# A fitted model's guesses for possibly hypothetical materials

Nb2VB8S (P2_1/m) | ML-r2SCAN+D4 | largest atomic moment: 0.68 μB
YFeCoC2 (I-4m2) | ML-r²SCAN | log moment slope with log volume: 6.87
La3ScO6 (R-3) | ML-r2SCAN0, of the electrons alone, at long wavelengths | birefringence: 0.026
Ag2Co3Ni4 (C2/m) | ML-r²SCAN | net moment: 0.918 μB per atom
Er3H6Br2ClO6 (P-1) | ML-r2SCAN+rVV10 and r2SCAN | total infrared intensity: 9748 km/mol
Fr2Cs2ScBiF10 (R-3) | ML-r²SCAN | formation energy with spin-orbit coupling: -3.20 eV/atom
LaSeCl (P-6m2) | ML-r2SCAN shifted to the HSE06 gap | refractive index at 589 nm (across c): 2.59
Sn2NiAg (P4/mmm) | ML-r²SCAN | mean interband ε2 from 800 to 2500 nm: 40.1
Gd2(SeO4)3 (R-3c) | ML-r2SCAN shifted to the HSE06 gap | refractive index at long wavelengths: 1.585
BiSbO2F2 (Pnma) | ML-r2SCAN+rVV10 and r2SCAN | strongest infrared line's intensity: 1085 km/mol
Mg2PdBi (Pmma) | ML-r²SCAN | elastic constant (C33): 65 GPa
K2CuNb4O12(13-3) (Cc), from the bulk band edges | ML-r²SCAN | electron affinity: 4.75 eV
Na4ReTc2Cl15 (Pca21) | ML-r2SCAN+rVV10 | mean phonon frequency: 176 cm-1
Ir4Li5 (I4/mmm) | ML-r²SCAN | interband ε2 (0.75 eV): 30.2
Ti4Sn3Si (P4/mmm) | ML-r²SCAN | states at Fermi level: 0.66 per eV per atom
WTiCSb (P-3m1) | ML-r²SCAN | reflectance (633 nm): 57.1 %
TaNi2Cu (I4/mmm) | ML-r²SCAN | resistivity times mean free path along best axis: 18.0 ×10⁻¹⁶ Ω m²
Na5WSbSe8 (C2) | ML-r2SCAN + SOC | conduction spin splitting: 1.2 meV
CaGe(CO3)2 (R-3), evaluated at temperature T = 300 K | ML-r²SCAN | median free path (heat carriers): 6.5 nm
LiHfSc4In6Ga6 (P4/nmm) | ML-r²SCAN | Debye temperature: 294 K
SnSF6 (R-3m) | ML-r²SCAN | r2SCAN gap without the coupling: 3.97 eV
Rb3AcV2O8 (R-3c) | ML-r²SCAN | distance to the next valence band: 0.000 eV
NbNiSb (Pnma) | ML-r²SCAN | interband ε2 (0.75 eV): 51
Rb5PuC6 (C2/m) | ML-r2SCAN shifted to the HSE06 gap | refractive index at long wavelengths: 1.97